# Output of a DFT surrogate for possibly hypothetical materials

Within ML-DFT-r2SCAN, La$_{2}$ScV$_{4}$BO$_{16}$ [I-4m2] is found to have an effective hole mass parallel to the ab plane of 5 m_0.

K$_{3}$SmLu$_{3}$B$_{12}$S$_{12}$I [P6$_{3}$22] was studied in ML-DFT-r2SCAN, where its effective hole mass parallel to the ab plane equals 2.5 m_0.